Formula, Symmetry, System, Functional, Remark, Result
Au5Al7Hf2La4, #123, -, ML-r2SCAN, -, room-temperature resistivity 58 uOhm cm
"PbPt on amorphous Al2O3, with 2 interfacial O atoms per nm²", -, -, ML-r2SCAN, a learned potential made the glass; this method failed a lab check, "effective gate work function φm,eff 4.8 eV"
AsTa3O9, #11, "arsenic–tantalum anti-site defect pair, charge: 0", ML-r2SCAN, -, antisite pair formation energy (nearby sites) 2.3 eV
AuMo3V2Al4Ti, #123, -, ML-r2SCAN, -, shear modulus 77 GPa
Ir2LaGeP, #129, (001) face, ML-r2SCAN, -, work function 4.3 eV
HfCrAgS4, #74, "(101) face, from the bulk band edges", ML-HSE06, -, IP 5.2 eV
RuO2(100) (rutile type)–W(110) interface, -, -, ML-r²SCAN+rVV10, this method failed a lab check, reversible work per unit area to separate the interface into two free surfaces 4.5 J m-2
Tl4Th2Ca5SrSe12, #10, -, ML-HSE06, -, predicted band gap Eg 2.0 eV
Ta2C, Pbcn, (121) surface, an ML model of the study of adsorption in HSE06+D4 (starting from r²SCAN's structures), -, Cl adsorption energy (HSE06+D4) -2.9 eV
hexagonal LiO(10-10) with an orthorhombic NiGe(001) overlayer, -, -, ML-r²SCAN+rVV10 with HSE06 band edges, this method failed a lab check, Ec − EF at the interface 2.7 eV
non-crystalline Hf0.76Mg0.19Al0.05O1.148N0.425, -, -, ML-r²SCAN with HSE06's shift, a learned potential made the glass; this method failed a lab check, predicted optical band gap (Tauc) 3.8 eV
Hf2AlScN2, #194, -, ML-r2SCAN, -, formation energy per atom -1.5 eV atom⁻¹
cubic ZnS(110)/monoclinic Ni5Ge3(100), -, -, ML-r²SCAN+rVV10, this method failed a lab check, work per unit area to separate the interface into two free surfaces 1.4 J m-2
AuGaS2, R-3m, -, ML-HSE06, -, predicted band gap Eg 1.5 eV
KTa3O8, C2/c, "S on O's site, in the growth that favours it most", ML-r²SCAN with HSE06 band edges, further charges may be stable, formation energy (EF = Eg/2) 0.9 eV
non-crystalline Si0.49La0.46Ta0.05O0.897N0.598, -, -, ML-r2SCAN, a learned potential made the glass, ΔE_form -2.5 eV atom⁻¹
Ti5MgN6, #12, -, ML-r2SCAN, -, room-temperature resistivity 28 uOhm cm
InGaAs2(110) covered by Y2C, -, -, ML-r²SCAN with HSE06 band edges, this method failed a lab check, Ec − EF at the interface -0.2 eV
La9Y2Ni6S4N, P3m1, -, ML-r2SCAN, -, formation energy per atom -1.1 eV atom⁻¹
Nb7TaLi8O24, #146, iodine atom occupying an oxygen lattice site, ML-HSE06, further charges may be stable, (0/+1) donor level above the valence band 4.3 eV
V2S3 (vanadium(III) sulfide), #2, -, ML-r2SCAN, -, formation energy per atom -1.2 eV atom⁻¹
non-crystalline 51TeO2–32HfO2–17ZnO (mol%), -, -, ML-r2SCAN, a learned potential made the glass, ε(0) 17
AlZn2AgSe4, #5, "neutral missing silver atom, at the Ag-rich extreme", ML-r²SCAN+rVV10, -, formation energy E_f 0.9 eV
Ga10Sb5As2P3, R-3m, (01-12) surface, ML-RPBE, -, RPBE adsorption energy of CH3 0.8 eV
Zr, P63/mmc, dilute Cr solute, ML-r2SCAN, -, heat of solution ΔH_sol from the pure element 0.8 eV
InK2RbCl6, #146, -, ML-HSE06, -, predicted band gap Eg 5.3 eV
orthorhombic CaSc2O4(001)/monoclinic SrNb2O6(010), -, -, ML-r²SCAN+rVV10, this method failed a lab check, work per unit area to separate the interface into two free surfaces 1.6 J m-2
"AlxGa1−xP (x = 0.5)/InxGa1−xP (x = 0.1875) heterojunction, coherently strained to (001)-oriented Al0.5Ga0.5P", -, -, ML-HSE06 with spin–orbit coupling, this method failed a lab check, conduction band offset (In0.1875Ga0.8125P relative to Al0.5Ga0.5P) 0.2 eV
La4Si2AsO8Cl, #11, -, ML-HSE06, -, predicted band gap Eg 2.9 eV
PtCa2Ge, #11, (12-3) face, ML-r2SCAN, -, work function 3.2 eV
ordered Ca0.2Sr0.8O, #59, -, ML-r²SCAN+U+rVV10, -, predicted band gap Eg 3.7 eV
BaTa on amorphous Al2O3, -, -, ML-r2SCAN, a learned potential made the glass, work of separation W_sep without relaxation 2.2 J m-2